Estimates, from a fitted model

compound | ML-estimated band gap [electron volts]
Ba7.98Fe0.02Sn4S15 2.4
Ag6AsO5F 1.9
K0.4Rb0.6EuSiS4 1.8
Cs1.4Rb0.6V2H2O7 3.0
EuRh4In2Ge4 0.42
TbNbO3.8S0.2 3.6
Lu0.37Pr0.63VO4 3.4
Cs0.4Na1.6WCl6 1.8
LiSc(SeO3)2 (Pnma) 5.6
HgAgPSe4 1.7
AlP0.05As0.95 2.2
BaCu1.75Ag0.25GeS4 2.5
Cs2ZnSn3S8 (P2_12_12_1) 2.8
GaP0.9O0.1 1.8
Rb2Sr(SeO3)2 5.0
CsPbBr2.7I0.3 2.3
TiBeSe3 0.39
B0.68Fe0.32N 2.4
ScInO3 4.1
Pr2Ru1.9Ir0.1O7 0.27
YFe2ClO4 1.7
Na2Pt(ClO3)6 3.4
Rb2PbCl3F3 3.4
Si0.3Ge0.7O2 5.9